# Surrogate-model predictions for known or invented materials

orthorhombic TiNbB2(100) surface in Amm2, orthorhombic by ML-DFT-r2SCAN → γ_surf 3.21 J/m^2